ML-DD-RSH-CAM predicts that F on O's site in Ca2(C2O4)Cl2·2H2O in C2/m (remark: further charges may be stable) has a charge-state transition level (0/-) referenced to the VBM of 5.20 eV.
ML-DFT-HSE06 predicts that a S antisite on the B site (S$_\text{B}$) in CuBOS in Cc (remark: further charges may be stable) has a charge-state transition level (0/-) referenced to the VBM of 0.87 eV.
ML-DFT-HSE06 predicts that Li at the Zn position (Li$_\text{Zn}$) in Sr$_2$CeZnS$_5$ in Cmc2$_1$ (remark: further charges may be stable) has a charge-state transition level (0/-) referenced to the VBM of 0.36 eV.
ML-r2SCAN+rVV10 with HSE06 band edges predicts that a Be vacancy defect (Vac$_\text{Be}$) in SnBeTe$_2$ in P3$_1$ (remark: further charges may be stable) has a charge-state transition level (0/-) referenced to the VBM of 0.03 eV.